To the reader: each result here is what a machine-learned model estimates the named functional would give, not a calculation or measurement. Some random noise has been added.

Turning to interstitial Ta immediately neighbouring substitutional vanadium on the Ge site in SiGe (F-43m), the estimated HSE06 neutral-pair binding energy amounts to 1.86 eV.
The neutral-pair binding energy (positive when the pair is more stable than its separate neutral parts) for an extra Ru atom between lattice sites immediately neighbouring substitutional Co on the Ti site in anatase TiO2, according to estimated HSE06, is 3.19 eV.
With estimated r2SCAN, the relaxed film-substrate work of separation for NiAl(110) deposited over 12.1 atoms of H per square nanometre on Hf-ended SrHfO3(101) (orthorhombic perovskite structure) (remark: not checked against measurements) is 0.5 J/m².
According to estimated r2SCAN, the energy of segregation (dopant at the optimal interface site minus dopant in the semiconductor) for the YPd3/Si(001) heterointerface hosting interstitial N (remark: an idealized interface) equals -2.5 eV.
The estimated HSE06 binding energy (energy released when two neutral defects form a neutral pair) for SiGe (F-43m) containing Au occupying one Si site and the Ta interstitial as nearest neighbours is 2.2 eV.
Within the estimated HSE06 approximation, the neutral complex binding energy for a single Zr interstitial in the first coordination shell of an extra H atom between lattice sites in SiGe, ordered as zinc blende (the real alloy is random) takes the value 1.5 eV.
If you need the relaxed work of adhesion for the CuZn(110)/wurtzite-type GaN(10-10) boundary decorated with an amount of N equivalent to 0.56 ML (remark: this method failed its lab check), estimated r2SCAN+rVV10 gives 1.1 J/m2.
The predicted defect binding energy (pair and separate parts all uncharged, positive means bound) for an interstitial Fe atom adjacent to a single Cr atom replacing Si in 3C-SiC, using estimated HSE06, is 3.1 eV.
